Output of a DFT surrogate for known or invented materials (not first-principles results)

We ran ML-r2SCAN meta-GGA on amorphous Sn57Mg25Zr10Ga8 oxide (remark: a learned potential made the glass) and found that its static dielectric constant is 14.4.

When a neutral S vacancy in YInS3 [Cmc2_1, #36] (S-rich) is calculated with ML-HSE06+D3, the formation energy is 2.50 eV.

When CdPt2Se3 [P-3m1, #164] is calculated with ML-r2SCAN meta-GGA, the plasma frequency is 1.28 eV.

When Na2Mn2OS2 [I4/mmm, #139] is calculated with ML-r2SCAN meta-GGA, the electron effective mass is 1.22 m_e.

We ran ML-r2SCAN meta-GGA on ZrInSn2SbP [Pmm2, #25] and found that its formation energy is -0.35 eV/atom.

We ran ML-r2SCAN meta-GGA on LuGa7Si3N12 [P-3m1, #164] and found that its mean linear thermal expansion at 300 K is 3.4 ppm/K.

We ran ML-DD-RSH-CAM on an interstitial Pd atom in sodium metaphosphate [P-1, #2] (remark: further charges may be stable) and found that its transition level above valence band (+1/0) is 5.97 eV.

When BiSbH2O4 [R3m, #160] is calculated with ML-r2SCAN meta-GGA, the formation energy is -1.18 eV/atom.